{"compound": "Ag₂La₂O₂TeSe", "space_group": "P4mm, no. 99", "system": "fluorine replacing oxygen (FO)", "method": "ML-r2SCAN with HSE06 band edges", "remark": "further charges may be stable", "donor level (+1/0) above E_v [eV]": 2.04}
{"compound": "FePt contact on Ge(110)", "method": "ML-r2SCAN with HSE06 band edges", "remark": "this method failed a lab check", "φ_Bn [eV]": 0.60}
{"compound": "GaYN₂", "space_group": "R3̄c, no. 167", "system": "neutral nitrogen vacancy (VN), N-rich growth conditions", "method": "ML-r²SCAN", "defect formation enthalpy ΔH_f [eV]": 2.71}
{"compound": "W₃Se₂O₄", "space_group": "P3̄m1, no. 164", "system": "temperature: 300", "method": "ML-r2SCAN+D4", "lattice contribution to the thermal conductivity at 300 K (directional average, single isotope per element, r2SCAN + BTE) [W/m-K]": 77}
{"compound": "Zr₃B₄", "space_group": "Immm, no. 71", "method": "ML-r²SCAN", "mean linear CTE at 300 K [×10⁻⁶ K⁻¹]": 5.6}
{"compound": "1L-GaSe/Ni(110)", "method": "ML-r2SCAN+rVV10", "work of adhesion W_adh for rigid separation [J/m^2]": 1.13}
{"compound": "bilayer Ta₂GeS₆", "method": "ML-r2SCAN+rVV10", "remark": "this method failed a lab check", "reversible work of separation per unit interface area [J/m^2]": 0.316}
{"compound": "Pnnm CrB4(001) on F-43m AlP(110)", "method": "ML-r2SCAN+rVV10 with HSE06 band edges", "remark": "this method failed a lab check", "φ_Bn [eV]": 0.66}
{"compound": "LiZnN (lithium zinc nitride)", "space_group": "P2₁/c, no. 14", "method": "ML-r²SCAN", "valence-band hole effective mass [m₀]": 1.03}
{"compound": "Ga₃In₂Ca₇K₃S₁₆", "space_group": "I4̄2m, no. 121", "system": "(100) surface", "method": "ML-r²SCAN", "E_vac − E_VBM [eV]": 5.45}
{"compound": "a-Ge–Ga–Si–O (22.2 at.% Ge, 11.6 at.% Ga, 1.4 at.% Si and 64.7 at.% O)", "method": "ML-r2SCAN+rVV10", "remark": "a learned potential made the glass", "Young modulus [GPa]": 60}
{"compound": "PdCd₁₆Te₁₅", "space_group": "I4/mcm, no. 140", "method": "ML-r²SCAN", "remark": "without LO-TO splitting", "highest phonon wavenumber at q = 0 (without LO–TO splitting) [cm-1]": 179}